Estimates, from a fitted model

For each compound: ML-estimated bulk modulus [GPa]; ML-estimated formation energy [eV/at.]; ML-estimated Debye temperature θ_D [K]; ML-estimated Hill shear modulus [GPa]; ML-estimated room-temperature thermal conductivity [W/(cm K)]
bromine monofluoride (BrF) = 9.6 -0.58 144 6.0 0.0132
Ba2YNbS6 = 67 -2.0 276 31 0.0096
Ge(W3S4)2 = 86 -0.61 238 34 0.0328
Sr2MgGe4Pb6O17 = 61 -1.9 278 31 0.0126
Al0.35Fe0.65O2H = 156 -1.8 674 79 0.059
WMo2O9 = 57 -2.0 357 44 0.0404
Ir0.1Os0.9 = 398 -0.04 458 270 0.78
Ag3AuSe1.92S0.08 = 57 -0.12 140 13 0.00245